# Values estimated by a neural network (not first-principles results)

| crystal | space group | case | theory | result |
|---|---|---|---|---|
| Pt₇Ni₄Mn | P-1, no. 2 | neutral manganese-site vacancy, Mn-rich | ML-DFT-r2SCAN | E_form 2.37 eV |
| Re₃N₃H₂ | P1, no. 1 | - | ML-DFT-r2SCAN | shear modulus μ 125 GPa |
| Be₇ZnCu₁₅NaSi₈Te₃₂ | P1, no. 1 | - | ML-DFT-r2SCAN | estimated VBM–CBM gap 0.76 eV |
| CsZnScS3 | Cmcm | at 300 K | ML-DFT-r2SCAN | isotopically pure lattice thermal conductivity 2.43 W m⁻¹ K⁻¹ |